Rough figures, taken from calculations and perturbed at random

crystal	symmetry	system	theory	remark	result
AlN (aluminium nitride)	-	Ti(i) migration, q = +2, unpaired electrons: 2	approximate r2SCAN	r2SCAN's barrier changed by +0.32 eV from the smaller supercell to the larger, so it may not be converged in the cell's size; The lowest form's or the saddle's largest moves, in the smaller cell and then in HSE06, add up to over 0.8 Å, so HSE06's value is less sure	2D migration barrier in the (0 0 1) plane 2.09 eV
GaP	F-43m	Br migration by the interstitial mechanism, zinc-blende, charge -1	approximate r2SCAN	The lowest form's or the saddle's largest moves, in the smaller cell and then in HSE06, add up to over 0.8 Å, so HSE06's value is less sure	migration barrier in all three dimensions 0.95 eV
Mo (molybdenum)	-	diffusion of the W(Mo)-V(Mo) complex	approximate r2SCAN	-	migration barrier in all three dimensions 1.17 eV
MoS2 (molybdenum(IV) sulfide)	P63/mmc, No. 194	Ar(i) migration, bulk 2H, q = 0	approximate r2SCAN	r2SCAN's barrier changed by -0.35 eV from the smaller supercell to the larger, so it may not be converged in the cell's size	2D migration barrier in the (0 0 1) plane 1.71 eV
Al2O3 (aluminium oxide)	R-3c, No. 167	Ag(i) migration, corundum, q = +1	approximate r2SCAN	-	2D migration barrier in the (0 0 1) plane 1.2 eV
SiC (carborundum)	F-43m, No. 216	diffusion of the B(C)-V(C) complex, 3C, q = +1	approximate r2SCAN	-	migration barrier in all three dimensions 5.67 eV
Si (elemental silicon)	-	diffusion of the Sn(Si)-V(Si) complex, q = -1, unpaired electrons: 1	approximate r2SCAN	-	migration barrier in all three dimensions 1.24 eV
ZrSiO4 (zirconium orthosilicate)	I41/amd, No. 141	Ca(i) migration, zircon-type, q = +2	approximate r2SCAN	-	migration barrier along [0 0 1] 0.15 eV
BeO (beryllia)	P63mc, No. 186	Ca(i) migration, wurtzite, q = +2	approximate r2SCAN	r2SCAN's barrier changed by +0.30 eV from the smaller supercell to the larger, so it may not be converged in the cell's size	2D migration barrier in the (0 0 1) plane 1.76 eV
HfO2 (hafnium dioxide)	Pca21, No. 29	Na(i) migration, polar orthorhombic, q = +1	approximate r2SCAN	2 of the search's elastic bands or relaxations gave no result, which could hide a lower path	migration barrier along [0 0 1] 1.6 eV
GaN (gallium(III) nitride)	-	P(i) migration, q = +3	approximate HSE06	-	2D migration barrier in the (0 0 1) plane 1.59 eV
GeO2 (germanium oxide)	P42/mnm, No. 136	Mg(i) migration, rutile, q = +2	approximate HSE06	-	migration barrier along [0 0 1] 0.18 eV
SrTiO3 (strontium titanium oxide)	I4/mcm, No. 140	Mn(i) migration, tetragonal, q = +2, unpaired electrons: 3	approximate r2SCAN	If the spin changes on the way, to 5 unpaired electrons, the barrier in r2SCAN in the smaller cell could be as low as 1.53 eV	migration barrier in all three dimensions 2 eV
ZnSe (zinc(II) selenide)	-	diffusion of the Cu(Zn)-V(Zn) complex, q = -2, unpaired electrons: 1	approximate r2SCAN	-	migration barrier in all three dimensions 1.43 eV
Ga2O3	C2/m	Pt migration by the interstitial mechanism, β-phase, charge 0	approximate r2SCAN	-	migration barrier along [0 1 0] 0.95 eV
Y3Al5O12 (yttrium aluminum garnet)	Ia-3d, No. 230	P(i) migration, garnet, q = -1	approximate HSE06	In r2SCAN a form with the displaced host atom further from the guest, or the host further rearranged, lies up to 0.3 eV below the lowest compact form	migration barrier in all three dimensions 0.72 eV
LiTaO3 (lithium metatantalate)	R3c, No. 161	Cl(i) migration, rhombohedral, q = +1	approximate r2SCAN	-	migration barrier in all three dimensions 0.62 eV
BN	F-43m	Li migration by the interstitial mechanism, zinc-blende, charge +1	approximate r2SCAN	-	migration barrier in all three dimensions 1.26 eV
La2O3	P-3m1	Sb migration by the interstitial mechanism, hexagonal, charge +5	approximate r2SCAN	-	2D migration barrier in the (0 0 1) plane 2.49 eV